Estimates, from a fitted model

For each compound: ML-estimated forbidden gap [eV]; ML-estimated Debye θ [K]
LaAg2I5, 2.93 111
NaEr0.3Tm0.7S2, 3.87 305
Ga0.03TePb0.97, 0.34 167
In0.78P0.7As0.3Ga0.22, 1.38 302
GeIn3.92Al0.08Te7, 0.91 159
Na3Zn(LaO2)5, 4.52 369
TlCoF3, 3.98 306
NaNbRu2O7, 0.87 465